Calculated results with some random noise added

With approximate HSE, we obtain for C on O's site next to Si on Hf's site in HfZrO4 in Pc (an ordered alloy) (remark: the host may rearrange around C_O–Si_Hf(+6); C_O–Si_Hf(+6) may not be converged) a (6+/4+) CTL above the VBM of 2.1 eV.

Calculations on an O interstitial defect (O_i) in 4H-SiC with approximate HSE yield a (+/0) CTL above the VBM of 0.29 eV.

With approximate HSE, we obtain for Sr on Zr's site next to interstitial H in monoclinic ZrO2 in P21/c a (-/3-) CTL above the VBM of 4.73 eV.

Calculations on an oxygen divacancy (V_O–V_O) in rutile SnO2 in P4_2/mnm, #136 with approximate HSE (remark: v_O–v_O(+4) may not be converged) yield a (4+/2+) CTL above the VBM of 1.27 eV.

With approximate HSE, we obtain for the Si–Ca complex (Si_Ga–Ca_Ga) in GaN a (+/0) CTL above the VBM of 0.01 eV.

With approximate HSE, we obtain for the O–H complex (O_i–H_i) in o-HfO2 in Pca2_1, #29 a (+/-) CTL above the VBM of 2.04 eV.

With approximate HSE, we obtain for the O–P complex (O_i–P_Si) in α-quartz SiO2 in P3_221, #154 a (+/0) CTL above the VBM of 2.37 eV.

Calculations on the Zr–C complex (Zr_Al–C_O) in corundum (Al2O3) with approximate HSE (remark: C_O–Zr_Al(+7) has rearranged away from the named sites; C_O–Zr_Al(+7) may not be converged; C_O–Zr_Al(+5) may not be converged; the host may rearrange around C_O–Zr_Al(+5); the host may rearrange around C_O–Zr_Al(+7)) yield a (7+/5+) CTL above the VBM of 0.41 eV.